Machine-learning estimates, not calculations

V_{Hf}-mediated B_{Hf} diffusion in polar orthorhombic hafnium oxide (net charge -5) was studied in ML-predicted HSE06, where its migration barrier equals 2.06 eV.